LaNiScO₆ (P312) / ML-r2SCAN+U shifted to the HSE06 gap / index of refraction along c at a wavelength of 589 nm: 2.66